hafnium oxide/Bi3Zn interface, with 4.5 interfacial O atoms per nm² by ML-DFT-r2SCAN (remark: a learned potential made the glass) → unrelaxed work of separation 2.29 J/m2
silica/CaNi interface by ML-DFT-r2SCAN (remark: a learned potential made the glass) → unrelaxed work of separation 2.06 J/m2